Estimated by a model fitted to DFT

A vacancy left by a missing Si atom directly beside the C_i defect in Si-I was studied in estimated HSE06, where its fixed-charge binding energy for v_Si(0) + C_i(0) → v_Si–C_i(0) equals 3.23 eV.
Al on W's site next to Al on W's site in 2H-WSe2 in P63/mmc was studied in ML-predicted HSE06, where its Fermi-level-dependent binding energy at the conduction band's bottom equals -2.15 eV.
Within surrogate HSE06, Sc substituting for Zn and interstitial Li on neighbouring sites in wurtzite ZnO in P63mc is found to have a neutral complex dissociation energy of -0.5 eV.
Within estimated r2SCAN, interstitial Al with charge +3 in MoS2 in P63/mmc (bulk 2H) is found to have an activation energy for migration of 1.25 eV.
Within ML-predicted HSE06, a single K interstitial paired with Be substituting for C at nearest-neighbour distance in C in Fd-3m is found to have a complex binding energy for total charge +1 of 2.2 eV.
Within ML-estimated r2SCAN, S_int in the -2 charge state in zinc-blende ZnSe is found to have a migration barrier of 1.06 eV.
Within ML-predicted DFT-r2SCAN, vanadium migration by the interstitial mechanism in GeO2 in P3121 (α-quartz, charge 0) is found to have a migration barrier of 0.77 eV.
Within surrogate HSE06, the N_O substitutional defect directly beside the W-on-Ga substitution in β-Ga2O3 is found to have a binding energy, neutral complex from neutral partners of 1.9 eV.